Estimates from a network trained on simulations for materials that may not exist (not simulated directly).

Calculations on InSnF4 (P-1) with ML-r2SCAN meta-GGA yield an estimated volume deformation potential of the band gap a_V of 4.8 eV.
With ML-r2SCAN meta-GGA, we obtain for BaAgAuS2 (Cmme, No. 67) an estimated volume deformation potential of the band gap a_V of 3.3 eV.